Estimates, from a fitted model

For each compound: ML-estimated electrical resistivity [μΩ cm]; ML-estimated volume per atom [Å³]; ML-estimated bulk modulus B [GPa]
La0.1Ce2.9InCa0.934N0.025, 180, 34.4, 32.0
AuFe3, 38, 13.71, 129
Nb2Ge, 59, 16.81, 184
FeW3Eu2, 110, 19.92, 121
EuGe3Au, 55, 20.9, 75
Cu2CaAs2, 53, 17.78, 74
YbY, 42, 37.6, 23.5
LuPPt, 79, 17.68, 147
Pr0.92Ce0.08, 110, 34.6, 28.8
Hf5Ge4, 140, 18.43, 143
CeSb3, 90, 28.0, 59
Ga6Nd, 40, 19.75, 71
ordered Hf0.5Ti0.5Ta0.5Nb0.5C2, 53, 11.23, 276
SiNiPb, 31, 17.40, 98
Ni3Se, 74, 12.64, 143
Cr2SnAs, 170, 17.06, 87